## K<sub>0.5</sub>Na<sub>0.5</sub>Ta<sub>0.75</sub>Nb<sub>0.25</sub>O<sub>3</sub>/NaNbO<sub>3</sub> on a (001) PbTiO<sub>3</sub> substrate
an ML model of a dielectric-dependent hybrid+SOC results
remark: this method failed a lab check
valence-band offset (K<sub>0.5</sub>Na<sub>0.5</sub>Ta<sub>0.75</sub>Nb<sub>0.25</sub>O<sub>3</sub> minus NaNbO<sub>3</sub>): -0.1 eV

## β-Al<sub>0.75</sub>In<sub>0.25</sub>GaO<sub>3</sub>/β-(Al<sub>0.25</sub>Ga<sub>0.75</sub>)<sub>2</sub>O<sub>3</sub> on a (010) β-Ga<sub>2</sub>O<sub>3</sub> substrate
an ML model of a dielectric-dependent hybrid+SOC results
remark: this method failed a lab check
valence-band offset (β-Al<sub>0.75</sub>In<sub>0.25</sub>GaO<sub>3</sub> minus β-Al<sub>0.5</sub>Ga<sub>1.5</sub>O<sub>3</sub>): -0.1 eV

## β-Al0.25In0.5Ga1.25O3/β-Al0.75In0.5Ga0.75O3 on β-In0.5Ga1.5O3(−201)
an ML model of a dielectric-dependent hybrid+SOC results
remark: this method failed a lab check
valence-band offset (β-Al<sub>0.25</sub>In<sub>0.5</sub>Ga<sub>1.25</sub>O<sub>3</sub> minus β-Al<sub>0.75</sub>In<sub>0.5</sub>Ga<sub>0.75</sub>O<sub>3</sub>): 0.1 eV

## BaSnO3/KSbO3 on La0.5Y0.5Ga0.5Sc0.5O3(001)
an ML model of a dielectric-dependent hybrid+SOC results
remark: this method failed a lab check
valence-band offset (BaSnO<sub>3</sub> minus KSbO<sub>3</sub>): -0.1 eV

## Ca<sub>0.5</sub>Pb<sub>0.5</sub>Zr<sub>0.25</sub>Ti<sub>0.75</sub>O<sub>3</sub>/BaZr<sub>0.5</sub>Sn<sub>0.5</sub>O<sub>3</sub> on a (001) KTaO<sub>3</sub> substrate
an ML model of a dielectric-dependent hybrid+SOC results
remark: this method failed a lab check
valence-band offset (Ca<sub>0.5</sub>Pb<sub>0.5</sub>Zr<sub>0.25</sub>Ti<sub>0.75</sub>O<sub>3</sub> minus BaZr<sub>0.5</sub>Sn<sub>0.5</sub>O<sub>3</sub>): 1.7 eV

## Ca<sub>0.5</sub>Pb<sub>0.5</sub>Zr<sub>0.75</sub>Sn<sub>0.25</sub>O<sub>3</sub>/LaScO<sub>3</sub> on a (001) KTaO<sub>3</sub> substrate
an ML model of a dielectric-dependent hybrid+SOC results
remark: this method failed a lab check
valence-band offset (Ca<sub>0.5</sub>Pb<sub>0.5</sub>Zr<sub>0.75</sub>Sn<sub>0.25</sub>O<sub>3</sub> minus LaScO<sub>3</sub>): 1.0 eV

## La<sub>0.5</sub>Y<sub>0.5</sub>LuO<sub>3</sub>/La<sub>0.5</sub>Bi<sub>0.5</sub>In<sub>0.5</sub>Lu<sub>0.5</sub>O<sub>3</sub> on a (001) SrZrO<sub>3</sub> substrate
an ML model of a dielectric-dependent hybrid+SOC results
remark: this method failed a lab check
valence-band offset (La<sub>0.5</sub>Y<sub>0.5</sub>LuO<sub>3</sub> minus La<sub>0.5</sub>Bi<sub>0.5</sub>In<sub>0.5</sub>Lu<sub>0.5</sub>O<sub>3</sub>): -0.3 eV

## Sr<sub>0.5</sub>Pb<sub>0.5</sub>TiO<sub>3</sub>/SrSn<sub>0.5</sub>Ti<sub>0.5</sub>O<sub>3</sub> on a (001) SrTiO<sub>3</sub> substrate
an ML model of a dielectric-dependent hybrid+SOC results
remark: this method failed a lab check
valence-band offset (Sr<sub>0.5</sub>Pb<sub>0.5</sub>TiO<sub>3</sub> minus SrSn<sub>0.5</sub>Ti<sub>0.5</sub>O<sub>3</sub>): 1.5 eV

## KTaO3/AgSbO3 on CaSnO3(001)
an ML model of a dielectric-dependent hybrid+SOC results
remark: this method failed a lab check
valence-band offset (KTaO<sub>3</sub> minus AgSbO<sub>3</sub>): -0.9 eV

## KTa<sub>0.75</sub>Sb<sub>0.25</sub>O<sub>3</sub>/KTa<sub>0.5</sub>Sb<sub>0.5</sub>O<sub>3</sub> on a (001) Sr<sub>0.5</sub>Ca<sub>0.5</sub>Zr<sub>0.25</sub>Ti<sub>0.75</sub>O<sub>3</sub> substrate
an ML model of a dielectric-dependent hybrid+SOC results
remark: this method failed a lab check
valence-band offset (KTa<sub>0.75</sub>Sb<sub>0.25</sub>O<sub>3</sub> minus KTa<sub>0.5</sub>Sb<sub>0.5</sub>O<sub>3</sub>): 0.2 eV

## SrSnO<sub>3</sub>/BaHf<sub>0.5</sub>Sn<sub>0.5</sub>O<sub>3</sub> on a (001) BaZr<sub>0.25</sub>Ti<sub>0.75</sub>O<sub>3</sub> substrate
an ML model of a dielectric-dependent hybrid+SOC results
remark: this method failed a lab check
valence-band offset (SrSnO<sub>3</sub> minus BaHf<sub>0.5</sub>Sn<sub>0.5</sub>O<sub>3</sub>): -0.1 eV

## Sr<sub>0.5</sub>Pb<sub>0.5</sub>Zr<sub>0.25</sub>Ge<sub>0.75</sub>O<sub>3</sub>/KTa<sub>0.5</sub>Nb<sub>0.5</sub>O<sub>3</sub> on a (001) PbTiO<sub>3</sub> substrate
an ML model of a dielectric-dependent hybrid+SOC results
remark: this method failed a lab check
valence-band offset (Sr<sub>0.5</sub>Pb<sub>0.5</sub>Zr<sub>0.25</sub>Ge<sub>0.75</sub>O<sub>3</sub> minus KTa<sub>0.5</sub>Nb<sub>0.5</sub>O<sub>3</sub>): 0.8 eV

## CaSnO<sub>3</sub>/SrSnO<sub>3</sub> on a (001) SrTiO<sub>3</sub> substrate
an ML model of a dielectric-dependent hybrid+SOC results
remark: this method failed a lab check
valence-band offset (CaSnO<sub>3</sub> minus SrSnO<sub>3</sub>): 0.0 eV

## La0.5Y0.5InO3/PbHfO3 on SrTiO3(001)
an ML model of a dielectric-dependent hybrid+SOC results
remark: this method failed a lab check
valence-band offset (La<sub>0.5</sub>Y<sub>0.5</sub>InO<sub>3</sub> minus PbHfO<sub>3</sub>): -0.5 eV

## Sr<sub>0.5</sub>Pb<sub>0.5</sub>SnO<sub>3</sub>/PbHfO<sub>3</sub> on a (001) LaScO<sub>3</sub> substrate
an ML model of a dielectric-dependent hybrid+SOC results
remark: this method failed a lab check
valence-band offset (Sr<sub>0.5</sub>Pb<sub>0.5</sub>SnO<sub>3</sub> minus PbHfO<sub>3</sub>): -0.3 eV

## La<sub>0.5</sub>Bi<sub>0.5</sub>Al<sub>0.5</sub>Lu<sub>0.5</sub>O<sub>3</sub>/CaSnO<sub>3</sub> on a (001) Ca<sub>0.5</sub>Pb<sub>0.5</sub>TiO<sub>3</sub> substrate
an ML model of a dielectric-dependent hybrid+SOC results
remark: this method failed a lab check
valence-band offset (La<sub>0.5</sub>Bi<sub>0.5</sub>Al<sub>0.5</sub>Lu<sub>0.5</sub>O<sub>3</sub> minus CaSnO<sub>3</sub>): 1.7 eV

## LaScO3/La0.5Y0.5ScO3 on Ba0.5Ca0.5HfO3(001)
an ML model of a dielectric-dependent hybrid+SOC results
remark: this method failed a lab check
valence-band offset (LaScO<sub>3</sub> minus La<sub>0.5</sub>Y<sub>0.5</sub>ScO<sub>3</sub>): 0.0 eV

## Ba<sub>0.5</sub>Sr<sub>0.5</sub>Zr<sub>0.5</sub>Hf<sub>0.5</sub>O<sub>3</sub>/Sr<sub>0.5</sub>Pb<sub>0.5</sub>SnO<sub>3</sub> on a (001) SrTiO<sub>3</sub> substrate
an ML model of a dielectric-dependent hybrid+SOC results
remark: this method failed a lab check
valence-band offset (Ba<sub>0.5</sub>Sr<sub>0.5</sub>Zr<sub>0.5</sub>Hf<sub>0.5</sub>O<sub>3</sub> minus Sr<sub>0.5</sub>Pb<sub>0.5</sub>SnO<sub>3</sub>): -0.9 eV

## β-AlIn0.25Ga0.75O3/β-Al1.5In0.25Ga0.25O3 on β-AlGaO3(−201)
an ML model of a dielectric-dependent hybrid+SOC results
remark: this method failed a lab check
valence-band offset (β-AlIn<sub>0.25</sub>Ga<sub>0.75</sub>O<sub>3</sub> minus β-Al<sub>1.5</sub>In<sub>0.25</sub>Ga<sub>0.25</sub>O<sub>3</sub>): 0.1 eV

## K0.5Na0.5Ta0.5Nb0.5O3/NaSbO3 on SrTiO3(001)
an ML model of a dielectric-dependent hybrid+SOC results
remark: this method failed a lab check
valence-band offset (K<sub>0.5</sub>Na<sub>0.5</sub>Ta<sub>0.5</sub>Nb<sub>0.5</sub>O<sub>3</sub> minus NaSbO<sub>3</sub>): 0.7 eV

## Ba0.5Sr0.5Ti0.5Ge0.5O3/BiInO3 on GdScO3(001)
an ML model of a dielectric-dependent hybrid+SOC results
remark: this method failed a lab check
valence-band offset (Ba<sub>0.5</sub>Sr<sub>0.5</sub>Ti<sub>0.5</sub>Ge<sub>0.5</sub>O<sub>3</sub> minus BiInO<sub>3</sub>): -0.8 eV

## SrSnO<sub>3</sub>/Ba<sub>0.5</sub>Sr<sub>0.5</sub>HfO<sub>3</sub> on a (001) La<sub>0.5</sub>Y<sub>0.5</sub>Al<sub>0.25</sub>Sc<sub>0.75</sub>O<sub>3</sub> substrate
an ML model of a dielectric-dependent hybrid+SOC results
remark: this method failed a lab check
valence-band offset (SrSnO<sub>3</sub> minus Ba<sub>0.5</sub>Sr<sub>0.5</sub>HfO<sub>3</sub>): -0.3 eV

## BaHf<sub>0.75</sub>Ti<sub>0.25</sub>O<sub>3</sub>/Ca<sub>0.5</sub>Pb<sub>0.5</sub>SnO<sub>3</sub> on a (001) Sr<sub>0.5</sub>Pb<sub>0.5</sub>TiO<sub>3</sub> substrate
an ML model of a dielectric-dependent hybrid+SOC results
remark: this method failed a lab check
valence-band offset (BaHf<sub>0.75</sub>Ti<sub>0.25</sub>O<sub>3</sub> minus Ca<sub>0.5</sub>Pb<sub>0.5</sub>SnO<sub>3</sub>): -1.0 eV

## BiScO<sub>3</sub>/Ba<sub>0.5</sub>Ca<sub>0.5</sub>TiO<sub>3</sub> on a (001) LSAT substrate
an ML model of a dielectric-dependent hybrid+SOC results
remark: this method failed a lab check
valence-band offset (BiScO<sub>3</sub> minus Ba<sub>0.5</sub>Ca<sub>0.5</sub>TiO<sub>3</sub>): 0.9 eV

## LaYO<sub>3</sub>/SrSnO<sub>3</sub> on a (001) KNbO<sub>3</sub> substrate
an ML model of a dielectric-dependent hybrid+SOC results
remark: this method failed a lab check
valence-band offset (LaYO<sub>3</sub> minus SrSnO<sub>3</sub>): 0.7 eV

## Sr<sub>0.5</sub>Ca<sub>0.5</sub>TiO<sub>3</sub>/CaTiO<sub>3</sub> on a (001) PbHfO<sub>3</sub> substrate
an ML model of a dielectric-dependent hybrid+SOC results
remark: this method failed a lab check
valence-band offset (Sr<sub>0.5</sub>Ca<sub>0.5</sub>TiO<sub>3</sub> minus CaTiO<sub>3</sub>): 0.2 eV

## PbHf<sub>0.75</sub>Sn<sub>0.25</sub>O<sub>3</sub>/Ba<sub>0.5</sub>Pb<sub>0.5</sub>HfO<sub>3</sub> on a (001) SrHf<sub>0.5</sub>Ge<sub>0.5</sub>O<sub>3</sub> substrate
an ML model of a dielectric-dependent hybrid+SOC results
remark: this method failed a lab check
valence-band offset (PbHf<sub>0.75</sub>Sn<sub>0.25</sub>O<sub>3</sub> minus Ba<sub>0.5</sub>Pb<sub>0.5</sub>HfO<sub>3</sub>): 0.2 eV

## SrSnO<sub>3</sub>/PbZr<sub>0.75</sub>Sn<sub>0.25</sub>O<sub>3</sub> on a (001) BaSn<sub>0.5</sub>Ge<sub>0.5</sub>O<sub>3</sub> substrate
an ML model of a dielectric-dependent hybrid+SOC results
remark: this method failed a lab check
valence-band offset (SrSnO<sub>3</sub> minus PbZr<sub>0.75</sub>Sn<sub>0.25</sub>O<sub>3</sub>): -1.3 eV

## SrZr<sub>0.25</sub>Sn<sub>0.75</sub>O<sub>3</sub>/BiScO<sub>3</sub> on a (001) SrSnO<sub>3</sub> substrate
an ML model of a dielectric-dependent hybrid+SOC results
remark: this method failed a lab check
valence-band offset (SrZr<sub>0.25</sub>Sn<sub>0.75</sub>O<sub>3</sub> minus BiScO<sub>3</sub>): -1.4 eV

## β-Ga<sub>2</sub>O<sub>3</sub>/β-AlGaO<sub>3</sub> on a (010) β-Al<sub>0.75</sub>In<sub>0.5</sub>Ga<sub>0.75</sub>O<sub>3</sub> substrate
an ML model of a dielectric-dependent hybrid+SOC results
remark: this method failed a lab check
valence-band offset (β-Ga<sub>2</sub>O<sub>3</sub> minus β-AlGaO<sub>3</sub>): 0.0 eV

## β-(Al<sub>0.25</sub>Ga<sub>0.75</sub>)<sub>2</sub>O<sub>3</sub>/β-(Al<sub>0.625</sub>Ga<sub>0.375</sub>)<sub>2</sub>O<sub>3</sub> on a (001) β-Ga<sub>2</sub>O<sub>3</sub> substrate
an ML model of a dielectric-dependent hybrid+SOC results
remark: this method failed a lab check
valence-band offset (β-Al<sub>0.5</sub>Ga<sub>1.5</sub>O<sub>3</sub> minus β-Al<sub>1.25</sub>Ga<sub>0.75</sub>O<sub>3</sub>): 0.2 eV

## β-Al2O3/β-Al0.75Ga1.25O3 on β-Al1.25Ga0.75O3(001)
an ML model of a dielectric-dependent hybrid+SOC results
remark: this method failed a lab check
valence-band offset (β-Al<sub>2</sub>O<sub>3</sub> minus β-Al<sub>0.75</sub>Ga<sub>1.25</sub>O<sub>3</sub>): -0.2 eV